Surrogate-model predictions

ML-estimated HSE06 gives Br on interstitial sites, q = +1 in ZnSe (F-43m) (zinc-blende) a migration barrier of 0.62 eV.

ML-estimated r2SCAN gives W migration by the interstitial mechanism in CdTe (F-43m) (zinc-blende, charge +4) a long-range migration barrier of 1.24 eV.

surrogate HSE06 predicts that lutetium hopping via vacancies in Si (Fd-3m) (diamond-cubic, on Si's site, paired with a vacancy of Si, charge +3) has an activation energy for migration of 2.19 eV.

estimated r2SCAN predicts that Fe on interstitial sites in the 0 charge state in rhombohedral YOF has a long-range migration barrier of 1.64 eV.

estimated r2SCAN predicts that vacancy-assisted C on N sites (with V_N), q = +2 in Si3N4 (P63/m) (β-phase) has a rate-limiting migration barrier of 3.93 eV.

estimated r2SCAN gives Hf in interstitial configuration carrying total charge +2 in SiC (4H) a kinetic barrier to long-range diffusion of 2.28 eV.

estimated r2SCAN predicts that Fe substituting Ti and migrating via a Ti vacancy, q = -4 in TiO2 (rutile) has a migration barrier of 1.76 eV.

estimated HSE06 gives F-site Se with an adjacent F vacancy [-2] in YF3 (orthorhombic) a migration barrier of 2.44 eV.

ML-estimated r2SCAN predicts that Nb_Y–V_Y pair [-1] in Y2O3 (bixbyite) has a rate-limiting migration barrier of 3.29 eV.

ML-estimated r2SCAN gives vanadium migration by the interstitial mechanism in HfO2 (P21/c) (monoclinic, charge 0) a migration barrier of 2.72 eV.

ML-predicted HSE06 gives W(i)(+1) in Al2O3 (C2/m) (θ-phase) a migration barrier of 0.91 eV.

ML-predicted HSE06 gives Cr migration by the interstitial mechanism in Ge (Fd-3m) (diamond-cubic, charge +2) a migration barrier of 0.62 eV.

ML-predicted HSE06 gives In-site Ag with an adjacent In vacancy carrying total charge -5 in zinc-blende InP a migration enthalpy of 1.66 eV.

surrogate r2SCAN predicts that Sn in interstitial configuration, q = 0 in In2O3 (bixbyite) has a migration barrier of 1.3 eV.

ML-HSE06 predicts that mobile interstitial Hf in charge state 0 in GaAs (zinc-blende) has a diffusion barrier of 1.69 eV.

surrogate HSE06 gives interstitial B diffusion in Si2N2O (Cmc21) (orthorhombic, charge +1) a long-range migration barrier of 1.63 eV.